## Hf$_5$SnC$_4$ (space group #63)
ML-DFT (r2SCAN) results
predicted band-gap energy: 0.00 eV

## InGaO3 (space group R-3)
ML-DFT (r2SCAN) results
remark: without LO-TO splitting
highest Γ-point phonon frequency: 647 cm⁻¹

## MgZnSiO$_4$ (space group #62), (121) facet
ML-RPBE results
OOH adsorption energy (RPBE): 3.99 eV

## Fr$_3$Cs$_2$Co$_3$Ni$_2$P$_5$ (space group #164), (10-11) facet
ML-r²SCAN+rVV10 results
work function Φ: 2.39 eV

## Bi$_2$NiS$_5$ (space group #10), temperature: 300 K
ML-r²SCAN+rVV10 results
phonon thermal conductivity of the isotopically pure crystal: 2.04 W/(m K)

## Ca$_3$AuGe$_3$ (space group #12)
ML-DFT (r2SCAN) results
intraband plasma frequency: 2.58 eV

## Ga$_7$AlP$_8$ (space group #216), S$_{\mathrm{P}}$ center, in the growth environment that most promotes this defect
ML-r²SCAN with HSE06 band edges results
remark: further charges may be stable
formation energy for E$_F$ in the middle of the band gap: 0.45 eV

## Hg$_{0.25}$Zn$_{0.5625}$Cd$_{0.1875}$S$_{0.5625}$Se$_{0.25}$Te$_{0.1875}$/In$_{0.375}$Al$_{0.5}$Ga$_{0.125}$P heterojunction, pseudomorphic on GaAs(001)
ML-HSE06 + spin-orbit coupling results
remark: this method failed a lab check
conduction band offset of In$_{0.375}$Al$_{0.5}$Ga$_{0.125}$P with respect to Hg$_{0.25}$Zn$_{0.5625}$Cd$_{0.1875}$S$_{0.5625}$Se$_{0.25}$Te$_{0.1875}$: 0.64 eV